Output of a DFT surrogate for known or invented materials

[ML-DFT-HSE06] cubic Hg1 S4 Y2 (space group No. 227), H_i center (remark: further charges may be stable): charge-state transition level (0/+) referenced to the VBM = 1.30 eV
[ML-DFT-HSE06] cubic Co1 Hf1 O6 Sr2 (space group No. 225): predicted bandgap = 2.61 eV
[ML-DFT-r2SCAN] Sr4Pb2Ga3Ta3O18 (space group Imm2): bulk modulus = 162 GPa
[ML-DFT-HSE06] CsLa2CuS4 (space group Cmcm): optical dielectric constant = 5.28